Learned estimates of DFT results for real and hypothetical materials (not first-principles results):

compound & symmetry & system & functional & remark & result \\
\hline
Ga$_2$Tl$_2$Mg$_2$Li$_2$Te$_2$S$_7$ & Cm & substitutional Si impurity at the Ga site & an ML model of the study of a defect (r2SCAN+rVV10, against HSE06's band edges) & further charges may be stable & defect's formation energy in mid-gap, under the growth that favours it 0.31 eV \\
FrAlH4 & Pnma & - & ML-DFT-r2SCAN & - & mean electron mass 0.78 electron masses \\
β-Al$_{0.75}$In$_{0.25}$GaO$_3$–β-Al$_{1.5}$In$_{0.25}$Ga$_{0.25}$O$_3$ heterointerface on a (−201) β-Al$_{0.25}$Ga$_{1.75}$O$_3$ substrate & - & - & an ML model of a dielectric-dependent hybrid+SOC & this method failed a lab check & electron barrier from the first layer into the second 0.50 eV \\
1L GeS on a Pt(110) electrode & - & - & ML-r2SCAN+rVV10 with HSE06 band edges & this method failed a lab check & electron barrier 1.02 eV \\